Surrogate-model predictions

We ran surrogate r2SCAN+rVV10 on zircon-type HfSiO4(100)/cubic BP(110) and found that its W_sep is 0.61 J/m^2.